Machine-learning estimates, not calculations

[estimated HSE06] HfO2 in Pca21, W on the Hf sublattice as a nearest neighbour of C on the O sublattice: equilibrium binding energy at the host's own trapped hole's level = -1.83 eV